Estimates for ideal, clean interfaces

1. film of Pd3Sn(111) (Pm-3m) on Al4C3(0001) (R-3m): ML-predicted r²SCAN+rVV10 (remark: this method failed a lab check: work of separation) work of separation (WoS) 1.58 J/m²
2. P6/mmm ScB2(10-11) on Pm-3m CoAl(110): ML-predicted r²SCAN+rVV10 work of separation (WoS) 3.71 J/m²